{"formula": "AgCa5Sn3", "sg": "P6_3/mcm, hexagonal", "xc": "ML-DFT (r2SCAN)", "elastic anisotropy index Aᵁ": 0.43}
{"formula": "Y5In4Te", "sg": "I4/m", "xc": "ML-r2SCAN+rVV10", "elastic anisotropy index Aᵁ": 3.9}
{"formula": "Cr2Ge2O7", "sg": "P2_1/c, monoclinic", "xc": "ML-DFT (r2SCAN)", "elastic anisotropy index Aᵁ": 0.56}
{"formula": "Sc4CdTe3", "sg": "Cmmm", "xc": "ML-r2SCAN+rVV10", "elastic anisotropy index Aᵁ": 2.07}
{"formula": "Zr2TiN9", "sg": "P4/mmm", "xc": "ML-DFT (r2SCAN)", "elastic anisotropy index Aᵁ": 3.5}
{"formula": "Pt4Sn4Sr3", "sg": "Immm, orthorhombic", "xc": "ML-DFT (r2SCAN)", "elastic anisotropy index Aᵁ": 0.80}
{"formula": "AcAg4Tl", "sg": "F-43m, cubic", "xc": "ML-DFT (r2SCAN)", "elastic anisotropy index Aᵁ": 0.080}
{"formula": "Nb2Ta2Ti5", "sg": "P-1, triclinic", "xc": "ML-DFT (r2SCAN)", "elastic anisotropy index Aᵁ": 0.43}